Estimates, from a fitted model

Columns: ML-estimated Debye temperature [kelvin]; ML-estimated average atomic volume [Å³]; ML-estimated coefficient of thermal conductivity [W/(m K)]
Ca0.2125P12Rh4Sr0.6375 (Im-3), 497 15.8 6.9
CoSbSe, 371 18.2 6.3
LaSr0.51Ba0.49NiO4, 369 13.6 3.32
Li5Nb3TeSe8, 239 20 0.98
Ca0.65La0.35Co1.89As2, 310 16.9 11.7
AlIr2, 321 14.1 13.2
Y2ZnNiO6, 461 11.0 2.78
NdFe2SiC, 439 14.1 4.20